Estimates for ideal, clean interfaces

formula; functional; interface separation energy [J m⁻²]
Pm-3m TiTc(100) on I4/mmm Pt2Si(101); ML-predicted r2SCAN+rVV10; 3.61
MgF2(100)/TbPO4(100) stack; ML-predicted r2SCAN+rVV10; 0.84